Estimates, from a fitted model

For each compound: ML-estimated Debye temperature [K]; ML-estimated linear coefficient of thermal expansion [10⁻⁶/K]; ML-estimated thermal conductivity [W/(m K)]; ML-estimated bulk modulus [GPa]
BeBi | 217 12.6 28.4 53
NdCu4Ga8 (space group I4/mmm) | 351 17.0 27.0 101
AsNCl6 | 149 32.3 1.13 7.5
Rh3Tl2 | 231 11.9 11.6 135
NiRuSiV | 353 10.9 6.9 220
B2Mo5Sn | 431 7.7 19.8 247
Fe0.75Cu0.25 | 363 12.8 38.9 125
P0.94Sb0.06 | 315 9.7 7.4 27.3
CoTa4Se8 | 233 11.7 2.05 79
B6N3Ta7 | 548 5.9 37.9 334
NdCuAl | 275 14.2 11.9 74
Hg3Rh | 138 18.6 19.7 79
La2Si0.98Pd2P0.02 | 206 12.8 5.8 79
Ag2Mg2Sr | 219 21.9 47.3 42.0
Al2Mo5P | 441 8.2 14.1 229
K4S3 | 232 30.9 1.46 21.5
PtY4Zn | 237 12.8 1.07 66
CN2Zr | 454 7.7 13.7 134
Bi2PdSr | 175 16.8 12.9 58
Al19Co6Y2 | 550 12.0 17.6 115
Sm0.06Y0.94Pd3S4 | 270 10.7 4.21 113
Cd2Si | 273 16.2 7.4 63
Hf6Sn6Y | 282 10.0 10.3 109
Ce0.07La0.93CrGe3 | 259 14.6 2.58 83
YV0.83Ni0.17O3 | 525 10.0 3.72 179
Al4Bi5Sr5 | 186 16.8 1.50 37.8
Bi2InK3 | 137 27.9 0.79 17.3
Ga2PrRe4 | 270 7.8 8.7 186
B2FeYb | 417 9.8 8.7 153
OY3 | 313 11.7 4.93 73
ScRhO3 | 526 7.8 7.8 212
RbCuF3 | 303 19.6 2.03 48.5